Machine-learning estimates, not calculations

| crystal | functional | remark | work of separation [J/m²] |
|---|---|---|---|
| Im-3m Ta(110) on Fm-3m CrN(100) | surrogate r2SCAN+rVV10 | this method failed a lab check: work of separation | 2.62 |
| Ta$_{2}$C(01-11)/KTaO$_{3}$(110) | surrogate r2SCAN+rVV10 | this method failed a lab check: work of separation | 2.04 |
| BeSe(100)/ZnSiN$_{2}$(010) | surrogate r2SCAN+rVV10 | - | 2.15 |
| BeS(100)/Ag$_{2}$BaSnS$_{4}$(001) | surrogate r2SCAN+rVV10 | - | 1.13 |
| P63/mmc Mo2GaC(0001) on P63mc CdSe(10-10) | surrogate r2SCAN+rVV10 | this method failed a lab check: work of separation | 2.19 |
| ThTe(111)/TiSi$_{2}$(001) (Fddd) | surrogate r2SCAN+rVV10 | - | 2.21 |
| NdGa$_{2}$(10-12)/MgO(100) | surrogate r2SCAN+rVV10 | this method failed a lab check: work of separation | 0.88 |
| Fm-3m CdF2(111) on P63mc ZnS(0001)B | surrogate r2SCAN+rVV10 | - | 1.08 |
| Pm-3m ScPt3(110) on P-4m2 Si3Ge(112) [diamond structure (110)] | surrogate r2SCAN+rVV10 | this method failed a lab check: work of separation | 4.26 |
| LaRu$_{2}$(110)/Co$_{2}$MnSi(110) | surrogate r2SCAN+rVV10 | - | 3.89 |
| F-43m NiMnSb(111) on Fm-3m Pt(111) | surrogate r2SCAN+rVV10 | - | 4.43 |
| ScGe(010)/AgScO$_{2}$(0001) | surrogate r2SCAN+rVV10 | this method failed a lab check: work of separation | 1.69 |
| Ni$_{2}$Ge(001)/TiC(100) | surrogate r2SCAN+rVV10 | - | 3.03 |
| InGaN$_{2}$(010) [wurtzite (10-10)]/WSe$_{2}$(0001) | surrogate r2SCAN+rVV10 | - | 0.64 |
| Zr$_{3}$Al$_{3}$C$_{5}$(0001)/LaRh(111) | surrogate r2SCAN+rVV10 | - | 2.43 |
| BaAg$_{2}$(011)/cubic CdS(110) | surrogate r2SCAN+rVV10 | this method failed a lab check: work of separation | 1.07 |
| Pt$_{2}$B(10-10)/Ti$_{2}$GaN(0001) | surrogate r2SCAN+rVV10 | - | 5.57 |
| PbF$_{2}$(111)/PbSe(111) | surrogate r2SCAN+rVV10 | - | 0.37 |
| fcc Co(100)/CuBSe$_{2}$(101) | surrogate r2SCAN+rVV10 | this method failed a lab check: work of separation | 2.1 |
| YCo$_{5}$(11-21)/CuAl$_{2}$(211) | surrogate r2SCAN+rVV10 | - | 3.7 |
| LaZn(100)/Mg(10-11) | surrogate r2SCAN+rVV10 | - | 1.82 |
| NdCd(110)/ZrB$_{2}$(10-11) | surrogate r2SCAN+rVV10 | - | 2.51 |
| Ta$_{2}$Se(001)/PtSb(10-10) | surrogate r2SCAN+rVV10 | - | 0.47 |
| MnPt(110)/W$_{2}$B(101) | surrogate r2SCAN+rVV10 | - | 4.27 |
| tetragonal BaTiO$_{3}$(110)/Cu$_{2}$GeSe$_{3}$(010) | surrogate r2SCAN+rVV10 | - | 1.12 |
| InI(010)/B(01-12) | surrogate r2SCAN+rVV10 | - | 1.81 |
| Fm-3m ThGe(100) on P63/mmc Ru(0001) | surrogate r2SCAN+rVV10 | - | 3.45 |
| ScPt(110)/Cs$_{2}$GeF$_{6}$(110) | surrogate r2SCAN+rVV10 | this method failed a lab check: work of separation | 0.78 |
| SrBiO$_{3}$(011)/InF$_{3}$(01-12) | surrogate r2SCAN+rVV10 | - | 1.11 |
| Fd-3m SrPd2(110) on Pbcm TlF(100) | surrogate r2SCAN+rVV10 | this method failed a lab check: work of separation | 0.97 |
| TbAs(100)/CaTe(100) | surrogate r2SCAN+rVV10 | this method failed a lab check: work of separation | 0.5 |
| Y$_{2}$C(0001)/ThNi$_{2}$(10-10) | surrogate r2SCAN+rVV10 | - | 3.16 |